Within ML-r2SCAN, Sc$_4$Ni$_5$Pt$_4$ (space group I4/mmm) is found to have a ħω_p of 3.19 eV.
La$_2$Cu$_2$Sb (space group C2/c) was studied in ML-r2SCAN, quasi-harmonic to first order, where its mean linear thermal expansion coefficient at 300 K from r2SCAN equals 13.6 10⁻⁶/K.
Within ML-G0W0 with spin-orbit coupling, Be$_3$Te$_8$SO$_{16}$H$_{12}$ (space group P1) is found to have an estimated energy gap of 3.85 eV.
Within ML-r2SCAN with hybrid band edges, Ge with an a-Al$_2$Si$_2$O$_7$ overlayer (remark: a learned potential made the glass; this method failed a lab check) is found to have a CBO (insulator relative to the semiconductor) of 3.91 eV.
Within ML-r2SCAN+rVV10, NiAl$_2$S$_4$ (space group P$\bar{3}$m1) (T = 300 K) is found to have a monoisotopic lattice thermal conductivity of 19.6 W/(m K).
Within ML-r2SCAN, K$_2$Zn$_2$HfSeS$_4$ (space group C2/c) (T = 300 K) is found to have a monoisotopic lattice thermal conductivity of 1.41 W/(m K).
Within ML-r2SCAN+rVV10 with HSE06 band edges, S$_{i}$ in BiScS$_3$ (space group P2$_1$/m) (optimal growth conditions for forming the defect) (remark: further charges may be stable) is found to have an E$_{form}$ (E$_F$ at midgap) of 0.91 eV.
amorphous Si16As19Te25Se26S14 was studied in an ML model of a learned potential, where its volumetric mass density equals 3.85 g/cc.
Within ML-r2SCAN, CuCo2PdTe6 (space group P-31m) is found to have a shear modulus μ of 27.8 GPa.
a cubic ZrO$_2$(111)/tetragonal MoO$_2$(001) junction, lattice match 2 was studied in ML-r2SCAN+rVV10 (remark: this method failed a lab check), where its ideal work of separation equals 2.22 J/m2.
Within ML-r2SCAN+rVV10, CuAlI$_2$Br$_2$ (space group C2) is found to have an estimated energy gap of 2.89 eV.
Al$_3$Sc(111) bonded to pseudobrookite-type Ta$_3$N$_5$(110) was studied in ML-r2SCAN+rVV10 (remark: this method failed a lab check), where its ideal work of separation equals 1.66 J/m2.